These notes report only estimates from a machine-learned model of what the named methods would give, not calculations or measurements. Some random noise has been added.

At the ML-predicted hybrid DFT (HSE06) level, the pair binding energy (neutral defects, energy released on pairing) for a Hf–Y defect pair (Hf$_{\mathrm{Si}}$–Y$_{\mathrm{Ge}}$) in zinc-blende GeSi (an ordered alloy) is about 2.5 eV.
If you need the interstitial trapping energy for the dopant-decorated vacancy MgV in Si after capturing H at an interstitial site (remark: all defects neutral), ML-predicted hybrid DFT (HSE06) gives 2.7 eV.
Q: What is the ML-predicted hybrid DFT (HSE06) pairing energy for neutral defects (> 0 is attractive) for F on Si's site next to Ta on Si's site in zinc-blende SiGe (F-43m, an ordered alloy)? A: 2.0 eV.
The binding energy (positive if they attract) (between neutral defects) obtained with ML-predicted hybrid DFT (HSE06) for the ($\mathrm{Be_{Si}}$ + $\mathrm{As_{Si}}$) complex in diamond cubic Si (Fd-3m, No. 227) is 1.6 eV.
The predicted sequential binding energy (energy with which the preformed neutral cluster holds one further neutral interstitial) for a vacancy with three Sb on neighbouring lattice sites in diamond-cubic Ge (Fd-3m) with an extra Mn atom between lattice sites attached, using ML-predicted hybrid DFT (HSE06), is 2.6 eV.
ML-predicted hybrid DFT (HSE06) total cluster binding energy for a cluster of three Ga and one S substituted next to a vacancy in diamond cubic Si (Fd-3m) (remark: all defects neutral): about 6.3 eV.
The ML-predicted hybrid DFT (HSE06) prediction for the association energy (neutral defects, positive = bound) of the H_Si–Hf_i complex in Si-I is 2.9 eV.
In ML-predicted hybrid DFT (HSE06), the binding energy for neutral defects (positive if bound) associated with Be on Si's site next to Ti on Si's site in diamond cubic Si (Fd-3m) is 1.4 eV.
With exchange and correlation described by ML-predicted hybrid DFT (HSE06), the interstitial detachment energy (cost of moving the added interstitial far from the cluster, all species neutral) for a single Ta interstitial bound to a complex of one vacancy and four Te on adjoining lattice sites in diamond-cubic Ge (Fd-3m) is 1.5 eV.
What does ML-predicted hybrid DFT (HSE06) give for the interstitial binding energy (relative to the existing neutral cluster and a distant neutral interstitial, positive if bound) of Si containing an extra Mn atom between lattice sites attached to the S3V cluster? about 0.95 eV.
For the full dissociation energy (cost of separating the cluster into a vacancy and individual dopants, all neutral) of a vacancy whose nearest neighbours include two Al and one Mg in diamond cubic Si (Fd-3m), ML-predicted hybrid DFT (HSE06) yields 4.4 eV.
System: a defect pair of a palladium interstitial defect and substitutional carbon in Ge; functional: ML-predicted hybrid DFT (HSE06); binding energy of the complex for neutral pair from neutral constituents (positive if bound): about 0.31 eV.
Applied to a substitutional bromine impurity neighboring the vanadium interstitial in Si (silicon), ML-predicted hybrid DFT (HSE06) gives the association energy (neutral defects, energy cost of separating the pair) as 1.7 eV.
Based on ML-predicted hybrid DFT (HSE06), the E_bind (> 0 is attractive) for neutral pair from neutral constituents for the niobium–antimony complex (NbSi–SbSi) in Si-I is estimated at 0.80 eV.
ML-predicted hybrid DFT (HSE06) complex binding energy (positive if bound) for neutral defects for the Ca–Si complex (Ca$_{Ge}$–Si$_{Ge}$) in Ge: 0.0 eV.
Evaluating the binding energy (positive if they attract) (between neutral defects) for the Se$_{Si}$-B$_{i}$ complex in zinc blende Si$_{0.5}$Ge$_{0.5}$ (chemically ordered alloy) with ML-predicted hybrid DFT (HSE06) gives about 1.04 eV.
If ML-predicted hybrid DFT (HSE06) is used for the defect in silicon made by adding an extra Ni atom between lattice sites to a cluster of one In substituted next to a vacancy, the resulting capture energy (drop in energy on adding one neutral interstitial to the neutral cluster) is 2.7 eV.
